Surrogate-model predictions

ML-predicted r²SCAN+rVV10 gives an I41/amd Mg2NF (101)/Fm-3m Li2O (111) junction a work of separation (WoS) of 1.04 J m⁻².
ML-predicted r²SCAN+rVV10 gives Cd (0001) bonded to trigonal boria-structured B2O3 (01−11) (remark: this method failed a lab check: a work of adhesion's change between two substrates) an interfacial cleavage energy of 0.25 J m⁻².
ML-predicted r²SCAN+rVV10 gives Ce(111) on Sc2O3(110) (bixbyite structure) (remark: this method failed a lab check: a work of adhesion's change between two substrates) an interfacial cleavage energy of 1.58 J m⁻².
ML-predicted r²SCAN+rVV10 gives a F-43m ZnS (111)B/P-3m1 MgCl2 (0001) junction a work of separation (WoS) of 0.21 J m⁻².
ML-predicted r²SCAN+rVV10 gives a Fm-3m Tl2PtCl6 (100)/I4/mcm BaTe2 (112) junction a work of separation (WoS) of 0.43 J m⁻².
ML-predicted r²SCAN+rVV10 predicts that an I4/mmm MoSi2 (110)/P63/mmc Mo2GaC (0001) junction has a work of separation (WoS) of 5.03 J m⁻².
ML-predicted r²SCAN+rVV10 predicts that a P42/mnm IrO2 (110)/Pbam Ca2SnO4 (101) junction (remark: this method failed a lab check: work of separation) has a work of separation (WoS) of 1.47 J m⁻².
ML-predicted r²SCAN+rVV10 gives an Im-3m Mo (111)/P6/mmm MgB2 (10-11) junction a work of separation (WoS) of 3.38 J m⁻².
ML-predicted r²SCAN+rVV10 predicts that Ir(111) on IrSi(011) (MnP structure) (remark: this method has passed no lab check, and failed one on pairs that react) has an interfacial cleavage energy of 3.77 J m⁻².
ML-predicted r²SCAN+rVV10 predicts that a P42/mnm IrO2 (100)/P4/mmm MnPd (110) junction has a work of separation (WoS) of 3.33 J m⁻².
ML-predicted r²SCAN+rVV10 gives Ba (110) bonded to X1 oxyorthosilicate-structured La2SiO5 (100) (remark: this method failed a lab check: a work of adhesion's change between two substrates) an interfacial cleavage energy of 0.8 J m⁻².
ML-predicted r²SCAN+rVV10 gives Fm-3m Fe3Si(100) on I41/amd MoB(001) a work of separation (WoS) of 5.14 J m⁻².
ML-predicted r²SCAN+rVV10 gives a Pmmn Cu3Sn (100)/P4/mmm MnPt (101) junction a work of separation (WoS) of 3.03 J m⁻².
ML-predicted r²SCAN+rVV10 gives a P42/mnm RuO2 (110)/Im-3m W (111) junction a work of separation (WoS) of 4.27 J m⁻².
ML-predicted r²SCAN+rVV10 predicts that a Pn-3m Cu2O (111)/4H SiC (0001)A junction has a work of separation (WoS) of 2.96 J m⁻².
ML-predicted r²SCAN+rVV10 predicts that a R-3m GeSb2Te4 (0001)/Fd-3m Si (110) junction has a work of separation (WoS) of 0.74 J m⁻².
ML-predicted r²SCAN+rVV10 gives a Cmcm NiB (010)/P63/m Si3N4 (10-10) junction (remark: this method failed a lab check: work of separation) a work of separation (WoS) of 1.91 J m⁻².
ML-predicted r²SCAN+rVV10 gives a Pm-3m ZrIr3 (110)/Cmc21 Ca3Ti2O7 (100) junction (remark: this method failed a lab check: work of separation) a work of separation (WoS) of 1.45 J m⁻².
ML-predicted r²SCAN+rVV10 gives a Pm-3m NdHg (100)/Pm-3n V3Sb (100) junction a work of separation (WoS) of 2.86 J m⁻².
ML-predicted r²SCAN+rVV10 predicts that Fm-3m RbF(100) on I-42d CuPN2(101) has a work of separation (WoS) of 0.69 J m⁻².
ML-predicted r²SCAN+rVV10 gives a P4/mmm FePd (101)/P2/c ScNbO4 (010) junction (remark: this method failed a lab check: work of separation) a work of separation (WoS) of 0.94 J m⁻².
ML-predicted r²SCAN+rVV10 gives R-3c Al2O3(0001) on Cmce Ba2PdF6(111) a work of separation (WoS) of 1.27 J m⁻².
ML-predicted r²SCAN+rVV10 gives Fm-3m ZrN(100) on Pm-3m Ca3SnO(100) (remark: this method failed a lab check: work of separation) a work of separation (WoS) of 0.86 J m⁻².
ML-predicted r²SCAN+rVV10 predicts that a Cmcm ZrGe2 (001)/Fm-3m ScSb (100) junction has a work of separation (WoS) of 1.22 J m⁻².
ML-predicted r²SCAN+rVV10 predicts that P-3m1 CaI2(0001) on C2/c BiO2(100) has a work of separation (WoS) of 0.17 J m⁻².
ML-predicted r²SCAN+rVV10 gives a Fm-3m BaS (100)/I23 Bi12GeO20 (100) junction a work of separation (WoS) of 0.77 J m⁻².
ML-predicted r²SCAN+rVV10 gives a Pnma AlO2H (100)/R-3c LaAlO3 (11-20) junction a work of separation (WoS) of 1.33 J m⁻².
ML-predicted r²SCAN+rVV10 predicts that a P63/mcm Zr5Al3C (10-10)/Fm-3m Pt (100) junction has a work of separation (WoS) of 5.93 J m⁻².
ML-predicted r²SCAN+rVV10 predicts that a P-3m1 La2O3 (0001)/I4/mcm KN3 (100) junction has a work of separation (WoS) of 0.68 J m⁻².
ML-predicted r²SCAN+rVV10 gives Zr (0001) bonded to β-NaFeO2-structured LiGaO2 (100) (remark: this method failed a lab check: a work of adhesion's change between two substrates) an interfacial cleavage energy of 2.76 J m⁻².
ML-predicted r²SCAN+rVV10 gives Pm-3m Mg3NF3(100) on Fm-3m LaP(100) a work of separation (WoS) of 1.19 J m⁻².
ML-predicted r²SCAN+rVV10 gives a P4/nmm ZrSiSe (001)/P6222 NbGe2 (0001) junction a work of separation (WoS) of 0.91 J m⁻².